Source of all values: a machine-learned model estimating the named method's output, not calculations or measurements. Some random noise has been added.

With estimated DFT (r2SCAN), the best-site segregation energy for a single niobium interstitial at the interface between a-Al<sub>0.6</sub>Hf<sub>0.4</sub>O<sub>1.7</sub> and SiGe (001) (remark: an idealized interface; a learned potential made the glass) is -0.1 eV.
Turning to the aluminum-on-Si substitution at the interface between GdSi and Si (110) (remark: an idealized interface), the estimated DFT (r2SCAN) segregation energy (minimum dopant energy over interface sites minus its energy within the semiconductor) amounts to -0.7 eV.
Checked the estimated DFT (r2SCAN) segregation energy (energy change on moving the dopant from inside the semiconductor to its most stable interface site) for the W_i defect located at the Ge (111)/TaSi<sub>2</sub> boundary (remark: an idealized interface) and got -4.01 eV.
The estimated DFT (r2SCAN) data give the segregation energy (energy change on moving the dopant from inside the semiconductor to its most stable interface site) for an extra zinc atom between lattice sites placed at the TiNi<sub>2</sub>Ga (relaxed from COD 1522461)-on-Ge (110) interface (remark: an idealized interface) as -1.34 eV.
Next is substitutional bismuth on the Si site at an interface site in the a-Mg<sub>0.8</sub>Al<sub>0.2</sub>O<sub>1.1</sub>/Si (001) stack (remark: an idealized interface; a learned potential made the glass), where estimated DFT (r2SCAN) puts the minimum segregation energy (interface minus semiconductor interior, at the most favourable site) at about -0.5 eV.
We consider a single sulfur interstitial in the interfacial region of Y/Si (111) (remark: an idealized interface), for which the estimated DFT (r2SCAN) best-site segregation energy is about -8.4 eV.
Based on estimated DFT (r2SCAN), the interface segregation energy for sodium at an interstitial site at the interface of PdGe on Ge (111) (remark: an idealized interface) is estimated at -1.60 eV.
Using estimated DFT (r2SCAN), we find that the interfacial segregation energy (energy at the preferred interface site, taking the semiconductor interior as zero) for tin substituting for Si at the interface of Si (001) with an overlayer of a-La<sub>2</sub>O<sub>3</sub> (remark: an idealized interface; a learned potential made the glass) is 0.14 eV.
Estimated DFT (r2SCAN) puts the bulk-to-interface segregation energy for a substitutional magnesium atom at the boundary between SiGe (110) and a film of Gd<sub>3</sub>Si<sub>5</sub> (AlB2 type with ordered vacancies) (remark: an idealized interface) at about -1.91 eV.
Based on estimated DFT (r2SCAN), the segregation energy per atom (most stable interface position minus a position inside the semiconductor) for phosphorus at a site normally held by Si sitting between the Pd<sub>2</sub>B film and the Si (001) surface (remark: an idealized interface) is estimated at -0.5 eV.
At the estimated DFT (r2SCAN) level, the dopant segregation energy (positive if the dopant prefers the semiconductor interior to every interface site) for magnesium substituting for Si at the interface of Si (001) with an overlayer of Sr (fcc) (remark: an idealized interface) is -2.49 eV.
For the segregation energy per atom (most stable interface position minus a position inside the semiconductor) of an interstitial zirconium atom at the YPt<sub>3</sub>/Ge (001) interface (remark: an idealized interface), estimated DFT (r2SCAN) yields about -1.77 eV.
Applied to the oxygen interstitial at the junction of ZrSi<sub>2</sub> and SiGe (001) (remark: an idealized interface), estimated DFT (r2SCAN) gives the segregation energy per dopant atom as -1.0 eV.
The estimated DFT (r2SCAN) functional places the segregation energy (final minus initial energy as the dopant leaves the semiconductor interior for the best interface site) for an extra aluminum atom between lattice sites at the interface of Si (111) with an overlayer of ScPd<sub>3</sub> (remark: an idealized interface) at -4.0 eV.
Within estimated DFT (r2SCAN), the dopant segregation energy (positive if the dopant prefers the semiconductor interior to every interface site) for antimony on the Ge sublattice at the interface that Ge (111) forms with Nb<sub>5</sub>Si<sub>3</sub> (relaxed from COD 1528784) (remark: an idealized interface) comes to about -1.1 eV.
